At the ML-r2SCAN with HSE06 band edges level, NbH2 on N-terminated diamond(111) (remark: this method failed a lab check) shows an n-SBH of 1.15 eV. At the ML-r2SCAN with HSE06 band edges level, the interface between PtBi2 and InP(110) (remark: this method failed a lab check) shows an n-SBH of 0.47 eV. At the ML-r2SCAN with HSE06 band edges level, the interface between VSi2 and InAlAs2(110) (remark: this method failed a lab check) shows an n-SBH of 0.49 eV. At the ML-r2SCAN with HSE06 band edges level, the interface between YIr2 and Cd2SeTe(001) (remark: this method failed a lab check) shows an n-SBH of -0.18 eV. At the ML-r2SCAN with HSE06 band edges level, WP2 on Ge(110) (remark: this method failed a lab check) shows an n-SBH of 0.50 eV. At the ML-r2SCAN with HSE06 band edges level, the interface between V3Pt and H-terminated diamond(001) (remark: this method failed a lab check) shows an n-SBH of 4.62 eV. According to ML-r2SCAN with HSE06 band edges, the interface between Y5Sn3 and Si(111) (remark: this method failed a lab check) has an n-SBH of 0.28 eV. At the ML-r2SCAN with HSE06 band edges level, the interface between Fe and AlN(0001) (remark: this method failed a lab check) shows an n-SBH of 2.78 eV. At the ML-r2SCAN with HSE06 band edges level, the interface between Pd2B and Cd2SeTe(001) (remark: this method failed a lab check) shows an n-SBH of 0.12 eV. According to ML-r2SCAN with HSE06 band edges, HfIr3 on InGaAs2(110) (remark: this method failed a lab check) has an n-SBH of -0.09 eV. At the ML-r2SCAN with HSE06 band edges level, Ag on c-BN(001) (remark: this method failed a lab check) shows an n-SBH of 3.06 eV. At the ML-r2SCAN with HSE06 band edges level, the interface between TiAl2 and GaAs(001) (remark: this method failed a lab check) shows an n-SBH of 0.44 eV. At the ML-r2SCAN with HSE06 band edges level, the interface between Pd5B2 and ZnS(001) (remark: this method failed a lab check) shows an n-SBH of 1.48 eV. According to ML-r2SCAN with HSE06 band edges, the interface between Fe3Ge and Si(110) (remark: this method failed a lab check) has an n-SBH of 0.44 eV. According to ML-r2SCAN with HSE06 band edges, the interface between ErAs and AlGaN2(10-10) (remark: this method failed a lab check; 4f levels left out) has an n-SBH of 1.89 eV. At the ML-r2SCAN with HSE06 band edges level, the interface between La2Sn5 and β-Ga2O3(001) (remark: this method failed a lab check) shows an n-SBH of 0.13 eV. At the ML-r2SCAN with HSE06 band edges level, the interface between V and AlGaN2(0001) (remark: this method failed a lab check) shows an n-SBH of 0.91 eV. According to ML-r2SCAN with HSE06 band edges, the interface between Nb3Te and GaP(001) (remark: this method failed a lab check) has an n-SBH of 1.14 eV. According to ML-r2SCAN with HSE06 band edges, VPd2 on Si(111), with segregated Ca (remark: this method failed a lab check) has an n-SBH of 0.50 eV. At the ML-r2SCAN with HSE06 band edges level, CaSi on InP(110) (remark: this method failed a lab check) shows an n-SBH of 0.05 eV. According to ML-r2SCAN with HSE06 band edges, the interface between ScRh and AlP(110) (remark: this method failed a lab check) has an n-SBH of 0.53 eV. According to ML-r2SCAN with HSE06 band edges, the interface between TaSi2 and ZnS(001) (remark: this method failed a lab check) has an n-SBH of 1.23 eV. According to ML-r2SCAN with HSE06 band edges, the interface between OsB2 and 6H-SiC(0001) (remark: this method failed a lab check) has an n-SBH of 1.38 eV. At the ML-r2SCAN with HSE06 band edges level, Ni5Ga3 on SiGe(001) (remark: this method failed a lab check) shows an n-SBH of 0.68 eV. According to ML-r2SCAN with HSE06 band edges, YGa6 on SiGe(110) (remark: this method failed a lab check) has an n-SBH of 0.66 eV. At the ML-r2SCAN with HSE06 band edges level, the interface between Mo8P5 and Ge(111) (remark: this method failed a lab check) shows an n-SBH of 0.66 eV. According to ML-r2SCAN with HSE06 band edges, the interface between ZrNi2Ga and BP(110) (remark: this method failed a lab check) has an n-SBH of 1.41 eV. According to ML-r2SCAN with HSE06 band edges, the interface between YNi3 and 6H-SiC(000-1) (remark: this method failed a lab check) has an n-SBH of 1.15 eV. At the ML-r2SCAN with HSE06 band edges level, the interface between Ti5Si3 and AlGaN2(000-1) (remark: this method failed a lab check) shows an n-SBH of 1.65 eV. According to ML-r2SCAN with HSE06 band edges, Zr3In on GaP(110) (remark: this method failed a lab check) has an n-SBH of 1.06 eV. At the ML-r2SCAN with HSE06 band edges level, the interface between TiAl and AlN(10-10) (remark: this method failed a lab check) shows an n-SBH of 2.53 eV. At the ML-r2SCAN with HSE06 band edges level, the interface between WC and SiGe(001) (remark: this method failed a lab check) shows an n-SBH of 0.66 eV.